| crystal | method | remark | effective work function of the metal on the dielectric [eV] |
|---|---|---|---|
| Cu3Hf electrode on HfO2 | ML-r2SCAN | a learned potential made the glass; this method failed a lab check | 3.75 |
| NiSi electrode on ZrO2 | ML-r2SCAN | a learned potential made the glass; this method failed a lab check | 4.08 |
| Fe3Pd electrode on Al2O3 | ML-r2SCAN | a learned potential made the glass; this method failed a lab check | 4.54 |
| Ru3Co electrode on ZrO2, with 4.5 O/nm² at the interface | ML-r2SCAN | a learned potential made the glass; this method failed a lab check | 4.95 |
| crystalline NbTc electrode on HfO2 | ML-r2SCAN | a learned potential made the glass; this method failed a lab check | 3.98 |
| largely disordered Cr3Ca electrode on ZrO2, with 7 O/nm² at the interface | ML-r2SCAN | a learned potential made the glass; this method failed a lab check | 3.56 |
| Nb3Mn on amorphous HfO2 with 7 O/nm² between them | ML-r2SCAN | a learned potential made the glass; this method failed a lab check | 4.15 |
| largely disordered Pt3La on amorphous HfO2 with 2 O/nm² between them | ML-r2SCAN | a learned potential made the glass; this method failed a lab check | 4.53 |
| Ta3Si on amorphous HfSiO4 | ML-r2SCAN | a learned potential made the glass; this method failed a lab check | 4.17 |
| Zr3Pt electrode on Al2O3 | ML-r2SCAN | a learned potential made the glass; this method failed a lab check | 3.70 |
| Cd3Bi electrode on ZrO2 | ML-r2SCAN | a learned potential made the glass; this method failed a lab check | 4.01 |
| crystalline TiW on amorphous HfSiO4 | ML-r2SCAN | a learned potential made the glass; this method failed a lab check | 4.15 |
| AgAl on amorphous SiO2 | ML-r2SCAN | a learned potential made the glass; this method failed a lab check | 3.98 |
| crystalline VW electrode on HfO2, with 4.5 O/nm² at the interface | ML-r2SCAN | a learned potential made the glass; this method failed a lab check | 4.13 |
| crystalline Pt3Hf on amorphous Al2O3 with 7 O/nm² between them | ML-r2SCAN | a learned potential made the glass; this method failed a lab check | 5.66 |
| Co3Nb on amorphous SiO2 | ML-r2SCAN | a learned potential made the glass; this method failed a lab check | 4.14 |
| largely disordered Ta3Be electrode on ZrO2, with 2 O/nm² at the interface | ML-r2SCAN | a learned potential made the glass; this method failed a lab check | 3.74 |
| Ta3Ti electrode on HfSiO4 | ML-r2SCAN | a learned potential made the glass; this method failed a lab check | 4.06 |
| crystalline Mo3Be electrode on Al2O3 | ML-r2SCAN | a learned potential made the glass; this method failed a lab check | 4.28 |
| largely disordered Mg3Mo on amorphous HfO2 | ML-r2SCAN | a learned potential made the glass; this method failed a lab check | 3.44 |
| AlIr electrode on ZrO2 | ML-r2SCAN | a learned potential made the glass; this method failed a lab check | 4.07 |
| Os on amorphous ZrO2 with 2 O/nm² between them | ML-r2SCAN | a learned potential made the glass; this method failed a lab check | 4.67 |
| largely disordered AlHf electrode on ZrO2, with 2 O/nm² at the interface | ML-r2SCAN | a learned potential made the glass; this method failed a lab check | 3.61 |
| BaSn electrode on HfSiO4 | ML-r2SCAN | a learned potential made the glass; this method failed a lab check | 3.61 |